A fitted model's guesses for real and hypothetical materials (not first-principles results):

## monoclinic KS2O3·2H2O (space group P21/c)
ML-r²SCAN+D4 results
static relative permittivity: 5.5

## tetragonal Cs3HgBr5 (space group I4/mcm)
ML-r²SCAN and r²SCAN+rVV10 results
static relative permittivity: 7

## triclinic BaSbF7 (space group P-1)
ML-DFT-r2SCAN results
static relative permittivity: 8

## orthorhombic RbKAs2P (space group Fmmm)
ML-DFT-r2SCAN results
static relative permittivity: 9